A fitted model's guesses for known or invented materials.

sodium gold selenide NaAuSe2 (space group I4/mcm, tetragonal), neutral V_Se center, Se-rich growth conditions
functional: ML-r²SCAN+rVV10
defect formation energy: 1.52 eV